Neural-network predictions.

Crystal; Functional; Remark; Formation energy [eV atom⁻¹]
In0.47W0.34Zn0.19O1.915 glass; ML-r²SCAN+rVV10; a learned potential made the glass; -1.98